{"compound": "triclinic Ra2La2MgSi3O12", "space_group": "P1", "method": "ML-DFT (r2SCAN)", "bulk modulus divided by modulus of rigidity": 2.23}
{"compound": "double perovskite Cs2NaTbCl6", "method": "ML-r²SCAN+rVV10", "bulk modulus divided by modulus of rigidity": 1.76}
{"compound": "monoclinic Be(PH3)2F2", "space_group": "P21/c", "method": "ML-r²SCAN+rVV10", "bulk modulus divided by modulus of rigidity": 1.82}
{"compound": "tetragonal NbCr2Pt9", "space_group": "P4/mmm", "method": "ML-DFT (r2SCAN)", "bulk modulus divided by modulus of rigidity": 2.48}
{"compound": "monoclinic Y3Ni4Sn2", "space_group": "C2/m", "method": "ML-DFT (r2SCAN)", "bulk modulus divided by modulus of rigidity": 2.60}
{"compound": "orthorhombic CeB2Te4F", "space_group": "Pbca", "method": "ML-r²SCAN+U", "bulk modulus divided by modulus of rigidity": 1.72}
{"compound": "MgCrPt2O6", "space_group": "C2/c", "method": "ML-r²SCAN+U", "bulk modulus divided by modulus of rigidity": 2.26}
{"compound": "tetragonal Ba2Zn3As2O2", "space_group": "I4/mmm", "method": "ML-DFT (r2SCAN)", "bulk modulus divided by modulus of rigidity": 1.63}
{"compound": "monoclinic KCu2ICl2", "space_group": "P21/m", "method": "ML-r²SCAN+rVV10", "bulk modulus divided by modulus of rigidity": 2.70}
{"compound": "tetragonal TiNi4Zn2Zr", "space_group": "P4/mmm", "method": "ML-DFT (r2SCAN)", "bulk modulus divided by modulus of rigidity": 3.46}
{"compound": "LaZrNbNi2Ge4", "space_group": "P1", "method": "ML-DFT (r2SCAN)", "bulk modulus divided by modulus of rigidity": 1.90}
{"compound": "tetragonal Zr4PtP", "space_group": "P4/mcc", "method": "ML-DFT (r2SCAN)", "bulk modulus divided by modulus of rigidity": 2.62}
{"compound": "Zn2BiMoAuSe5O7", "space_group": "I41md", "method": "ML-r²SCAN+U", "bulk modulus divided by modulus of rigidity": 2.80}
{"compound": "orthorhombic potassium tetrathiovanadate", "space_group": "Pnma", "method": "ML-r²SCAN+rVV10", "bulk modulus divided by modulus of rigidity": 2.12}
{"compound": "tetragonal La2PdPt3Si4", "space_group": "P-4m2", "method": "ML-DFT (r2SCAN)", "bulk modulus divided by modulus of rigidity": 2.45}
{"compound": "rhombohedral SrCaSc2O5", "space_group": "R3", "method": "ML-DFT (r2SCAN)", "bulk modulus divided by modulus of rigidity": 1.91}
{"compound": "tetragonal NiSiIn4", "space_group": "P4/mmm", "method": "ML-DFT (r2SCAN)", "bulk modulus divided by modulus of rigidity": 2.28}
{"compound": "Ag2Pt9Sn", "space_group": "P4/mmm", "method": "ML-DFT (r2SCAN)", "bulk modulus divided by modulus of rigidity": 3.89}
{"compound": "Ca3LaY4Zn40", "space_group": "P3", "method": "ML-DFT (r2SCAN)", "bulk modulus divided by modulus of rigidity": 1.69}
{"compound": "orthorhombic Ti4Mo3Ni", "space_group": "Pmmm", "method": "ML-DFT (r2SCAN)", "bulk modulus divided by modulus of rigidity": 3.86}
{"compound": "tetragonal SrSb4F13", "space_group": "I-4", "method": "ML-DFT (r2SCAN)", "bulk modulus divided by modulus of rigidity": 2.24}
{"compound": "orthorhombic Rb2Bi2SnS5", "space_group": "Pnma", "method": "ML-r²SCAN+rVV10", "bulk modulus divided by modulus of rigidity": 1.70}
{"compound": "cubic Pb8Zr7SnO24", "space_group": "Pm-3m", "method": "ML-DFT (r2SCAN)", "bulk modulus divided by modulus of rigidity": 2.13}
{"compound": "orthorhombic Sr4La3Zn6Cr2Rh4", "space_group": "Pmm2", "method": "ML-DFT (r2SCAN)", "bulk modulus divided by modulus of rigidity": 2.31}
{"compound": "orthorhombic Cs2Nb2Tc2O13", "space_group": "Fdd2", "method": "ML-DFT (r2SCAN)", "bulk modulus divided by modulus of rigidity": 1.80}
{"compound": "hexagonal Ta2Ni3Ge", "space_group": "P63/mmc", "method": "ML-DFT (r2SCAN)", "bulk modulus divided by modulus of rigidity": 1.92}
{"compound": "cubic CaPdGa2Ge", "space_group": "Fd-3m", "method": "ML-DFT (r2SCAN)", "bulk modulus divided by modulus of rigidity": 3.07}
{"compound": "tetragonal Mg9PtAl2", "space_group": "P4/mmm", "method": "ML-DFT (r2SCAN)", "bulk modulus divided by modulus of rigidity": 1.94}
{"compound": "monoclinic Cu2IrO5", "space_group": "P21/c", "method": "ML-DFT (r2SCAN)", "bulk modulus divided by modulus of rigidity": 2.35}
{"compound": "hexagonal Hf3Mg4CoB16", "space_group": "P6/mmm", "method": "ML-DFT (r2SCAN)", "bulk modulus divided by modulus of rigidity": 1.219}
{"compound": "cubic Gd2Pd2O7", "space_group": "Fd-3m", "method": "ML-DFT (r2SCAN)", "bulk modulus divided by modulus of rigidity": 2.09}
{"compound": "hexagonal Cs5Sb9PPb", "space_group": "P63/mmc", "method": "ML-r²SCAN+rVV10", "bulk modulus divided by modulus of rigidity": 2.16}